Surrogate-model predictions for known or invented materials (not simulated directly):

## amorphous Sn-Mg-O (cation ratio Sn:Mg = 87:13)
ML-r2SCAN+rVV10 results
remark: a learned potential made the glass
average distance between bonded atoms: 2.065 Å

## amorphous Te64Mg29Co7 oxide
ML-r2SCAN+rVV10 results
remark: a learned potential made the glass
average distance between bonded atoms: 1.983 Å

## amorphous Zn-Ta-W-Ga-O (cation ratio Zn:Ta:W:Ga = 43:26:19:12)
ML-r2SCAN+rVV10 results
remark: a learned potential made the glass
average distance between bonded atoms: 1.936 Å

## amorphous Fe-B-P (22 at.% B and 19 at.% P, balance Fe)
ML-DFT-r2SCAN results
remark: a learned potential made the glass
average distance between bonded atoms: 2.404 Å